Estimated by a model fitted to DFT

1. α-quartz SiO2, complex of a Na atom at an interstitial site and interstitial Na: surrogate HSE06 Fermi-level-dependent binding energy at mid-gap -1.08 eV
2. diamond-cubic Ge, 1NN complex of one Fe atom in place of a host Ge atom with Sn at a site normally held by Ge: surrogate HSE06 charge-neutral pair binding energy 0.02 eV
3. wurtzite BeO (P63mc), vacancy of Be next to interstitial vanadium (V, which isn't a vacancy): surrogate DFT-HSE06 (remark: shallow levels aren't counted) transition level above valence band (0/-1) 6.1 eV
4. bixbyite Sc2O3, Cd on Sc's site next to Cl on O's site: estimated HSE06 (remark: shallow levels aren't counted) ε(0/-1) − E_V 5.4 eV
5. zinc-blende GaP, Cl_P substitutional defect immediately neighbouring one Cu atom in an interstitial position: surrogate HSE06 binding energy with the Fermi level at the valence band's top -0.64 eV
6. GaN, vacancy-assisted Fe on Ga sites (with V_Ga) with charge -4, wurtzite: ML-predicted r2SCAN migration enthalpy 2.04 eV
7. MgO (Fm-3m), 1NN complex of a single Cu atom replacing Mg with Se at a site normally held by O: ML-predicted HSE06 binding energy of the complex formed via Cu_Mg(-1) + Se_O(0) → Cu_Mg–Se_O(-1) 0.85 eV
8. cuprite Cu2O, interstitial Bi in charge state +1: ML-HSE06 migration energy 0.5 eV
9. β-Ga2O3, Ti at a site normally held by Ga and As occupying one O site on neighbouring sites: estimated HSE06 (remark: shallow levels aren't counted) 0/-1 level, VBM-referenced 4.12 eV
10. C (Fd-3m), first-neighbour pair formed by the N-on-C substitution and K occupying one C site: estimated HSE06 neutral complex dissociation energy 6.01 eV
11. polar orthorhombic HfO2, substitutional Re on the Hf site as a nearest neighbour of C occupying one Hf site: ML-predicted HSE06 binding energy (positive if they attract) (Fermi level at the host's own trapped hole's level) -0.13 eV
12. 4H-SiC (P63mc), nearest-neighbor pair of substitutional titanium on the carbon sublattice and scandium replacing a silicon atom: ML-predicted HSE06 (remark: shallow levels aren't counted) thermodynamic +1/0 level above the valence band 1.07 eV
13. tetragonal SrTiO3 (I4/mcm), complex of the B-on-Sr substitution and Li at an interstitial site at nearest-neighbour separation: ML-predicted HSE06 (remark: shallow levels aren't counted) transition level for +3/+2 relative to the VBM 0.41 eV
14. theta-Al2O3, I on the O site next to an O interstitial: ML-predicted HSE06 binding energy (positive if they attract) (between neutral defects) 4.17 eV
15. 2H-MoS2 (P63/mmc), Na_i defect with the F_S substitutional defect as its nearest neighbour: ML-HSE06 binding energy (positive if they attract) (Fermi level at mid-gap) 0.1 eV
16. beta-Si3N4 (P63/m), Li on Si's site next to Nb on Si's site: ML-predicted HSE06 binding energy (positive if they attract) (Li_Si(-1) + Nb_Si(+1) → Li_Si–Nb_Si(0)) 1.48 eV
17. m-ZrO2, substitutional Ba on the Zr sublattice paired with substitutional Sn on the Zr sublattice: estimated HSE06 pair binding energy for a Fermi level at mid-gap 0.38 eV
18. anatase TiO2, Ba on Ti's site next to Y on Ti's site: surrogate HSE06 stabilization energy of the pair in Ba_Ti(-2) + Y_Ti(-1) → Ba_Ti–Y_Ti(-3) -0.1 eV
19. c-Si, nearest-neighbour configuration of Mn occupying one Si site and one S atom in place of a host Si atom: ML-HSE06 (remark: shallow levels aren't counted) ε(+1/0) referenced to the valence band edge 0.97 eV
20. In0.5Ga0.5As, with In and Ga in alternate (001) planes (the real alloy is mostly random), O on As's site next to W on Ga's site: estimated HSE06 energy gain upon O_As(+1) + W_Ga(+1) + e⁻ → O_As–W_Ga(+1) 0.29 eV
21. zinc-blende AlAs, Sc in place of one Al atom paired with a vacancy on the As site: estimated HSE06 binding energy, neutral complex from neutral partners 0.89 eV
22. fluorite CaF2, Ge at a site normally held by Ca immediately neighbouring Y substituting for Ca: estimated HSE06 (remark: shallow levels aren't counted) position of the +1/-1 level above the VBM 7.22 eV
23. Y3Al5O12, +1 state of Pd on interstitial sites, garnet: ML-HSE06 migration energy 0.53 eV
24. CdTe (F-43m), Mn migration by the vacancy mechanism, zinc-blende, on Cd's site, paired with a vacancy of Cd, charge -2: ML-predicted r2SCAN migration barrier 1.23 eV
25. HfZrO4 (Pc), H interstitial beside Ga on the Hf site, an ordered alloy: ML-estimated HSE06 (remark: shallow levels aren't counted) distance of the +1/0 level below the conduction band 5.03 eV
26. zinc-blende ZnSe, Cd on Zn's site next to a vacancy of Zn: ML-HSE06 (remark: shallow levels aren't counted) thermodynamic charge transition level (-1/-2) from the valence band 0.77 eV
27. Si2N2O (Cmc21), phosphorus migration by the interstitial mechanism, orthorhombic, charge +3: ML-r2SCAN migration energy 1.32 eV
28. 2H-WS2, one Hf atom in place of a host W atom and a single O atom replacing S on neighbouring sites: ML-estimated HSE06 binding energy for E_F pinned at the conduction band's bottom 0.45 eV
29. zircon, ZrSiO4, extra Be atom between lattice sites and one Na atom in place of a host Si atom side by side: estimated HSE06 (remark: shallow levels aren't counted) transition level above valence band (+1/0) 1.52 eV
30. cubic BN, substitutional Se on the N sublattice diffusing with a N vacancy in the 0 charge state: ML-estimated HSE06 diffusion barrier 7.94 eV
31. rhombohedral LaAlO3, N on O's site next to interstitial Li: ML-predicted HSE06 (remark: shallow levels aren't counted) (+1/0) level measured from the valence band maximum 1.73 eV
32. SiGe (F-43m), interstitially diffusing Ru with charge +2, ordered zinc-blende: ML-estimated r2SCAN hopping barrier for long-range diffusion 1.17 eV